Machine-learning estimates for known or invented materials

SrCuS2 in P4/nmm by ML-r²SCAN -> estimated bandgap 0.0 eV
Gd₃Si₂O₆Cl₅(101̄) slab in #12 by ML-r²SCAN -> specific surface energy 0.4 J/m^2
Zr3Ru4NO2 in Pbcn by ML-r²SCAN -> enthalpy of formation -1.5 eV per atom
Cs₃HfF₇ in #127 by ML-r²SCAN -> ε(0) 9
ScAlN₂(010) (Pmc2₁) [wurtzite (10-10)]/Li₂CN₂(101) (I4/mmm) by ML-r2SCAN+rVV10 (remark: this method failed a lab check) -> work per unit area to separate the interface into two free surfaces 1.2 J/m^2
Ca3Al3As5 in P-1 by ML-r²SCAN -> r2SCAN-calculated ε_inf 8
La0.5Bi0.5LuO3/PbSnO3 on KTaO3(001) by an ML model of a dielectric-dependent hybrid with spin–orbit coupling (remark: this method failed a lab check) -> valence band offset Ev(first layer) − Ev(second layer) 0.6 eV
amorphous Si94Sb6 oxide by ML-r²SCAN (remark: a learned potential made the glass) -> static dielectric constant 4.0
Ta₀.₅₂Si₀.₃B₀.₁₈O₁.₆₈₈N₀.₃₂₁ glass by ML-r2SCAN+rVV10 (remark: a learned potential made the glass) -> energy of formation -2.6 eV per atom
zirconium in #194, single silicon impurity atom by ML-r²SCAN -> E_sol relative to the pure solute element -1.0 eV
triclinic perovskite bismuth nickel oxide by ML-GW (G0W0@r2SCAN) -> estimated bandgap 1.1 eV
InₓGa₁₋ₓSb (x = 0.0625)/InAs₁₋ₓPₓ (x = 0.5625) heterojunction, (001) orientation, at the in-plane lattice constant of In₀.₆₂₅Al₀.₃₇₅As by ML-HSE06 with spin–orbit coupling (remark: this method failed a lab check) -> valence band offset Ev(first layer) − Ev(second layer) 1.0 eV
GaAs₁₋ₓPₓ (x = 0.5)/AlₓGa₁₋ₓAs (x = 0.375) heterojunction, (110) orientation, at the in-plane lattice constant of Ge by ML-HSE06 with spin–orbit coupling (remark: this method failed a lab check) -> valence band offset Ev(first layer) − Ev(second layer) 0.0 eV
YSeF in P-6m2 by ML-HSE -> estimated bandgap 2.2 eV
OsB2 on 4H-SiC(0001) by ML-r²SCAN -> energy per unit interface area 1.8 J/m^2
R-3m B6As(0001) on Pnma SrZrO3(001) by ML-r2SCAN+rVV10 (remark: this method failed a lab check) -> work per unit area to separate the interface into two free surfaces 2.4 J/m^2
CsRb₂Cu₂Cl₆ in #12 by ML-r2SCAN+U+rVV10 -> enthalpy of formation -1.6 eV per atom
B₂Te₃ in #36, Vac(B) center by ML-r2SCAN with HSE06 band edges (remark: further charges may be stable) -> (+1/0) level relative to the valence band maximum 0.1 eV
CaₓPb₁₋ₓZrO₃ (x = 0.5)/Ba₀.₅Ca₀.₅Zr₀.₇₅Ge₀.₂₅O₃ heterojunction, (001) orientation, at the in-plane lattice constant of SrSnO₃ by an ML model of a dielectric-dependent hybrid with spin–orbit coupling (remark: this method failed a lab check) -> valence band offset Ev(first layer) − Ev(second layer) 1.5 eV
SrNi₃PdPb₂O₁₀ in #139 by ML-r2SCAN+U (remark: without LO-TO splitting) -> maximum zone-center phonon frequency (no LO-TO splitting) 634 cm^-1
Sc₂Al₁₃Co₃As₂Pd₁₀ in #55 by ML-r²SCAN -> estimated bandgap 0.0 eV
CsPd₂Sn(100) slab in #59 by ML-r²SCAN -> specific surface energy 0.5 J/m^2
BaPbSe₂ in #141 by ML-HSE -> optical permittivity ε_opt 8
Sr₂W₂O₇ in #15 by ML-r2SCAN+U -> electron effective mass 1.5 m_0